Surrogate-model predictions

[ML-estimated r2SCAN+rVV10] orthorhombic Al4CO4(010)/orthorhombic Mg2PN3(100): work of separation W_sep = 0.99 J/m2
[ML-estimated r2SCAN+rVV10] R-3 CaSnO3(10-14) on I-42d MgGeAs2(110): work of separation W_sep = 1.32 J/m2
[ML-estimated r2SCAN+rVV10] orthorhombic ZrPtGe(101)/cubic Ca(100): work of separation W_sep = 2.35 J/m2
[ML-estimated r2SCAN+rVV10] I4/mcm Mo5Si3(100) on P4132 Ta3Al2C(100): work of separation W_sep = 4.44 J/m2